Estimates, from a fitted model

# ML-estimated thermal conductivity [W/mK]; ML-estimated Debye temperature [K]; ML-estimated incompressibility [GPa]; ML-estimated melting temperature [kelvin]; ML-estimated formation enthalpy [eV/atom]
Sm3TiAs5 7.7 280 90 1834 -1.3
Cu3NbS3.38Se0.62 2.8 290 45 1384 -0.69
CoGeSe3 3.7 210 35 1043 -0.38
Rb0.92K0.08F 1.4 230 28 1010 -2.9
MgZnBi 2.5 180 44 787 -0.18
Ca3ErRhO6 2.0 460 140 2115 -3.0
Al4Se3 2.0 320 45 1204 -0.70
K5IrBr9 0.62 130 13 710 -1.5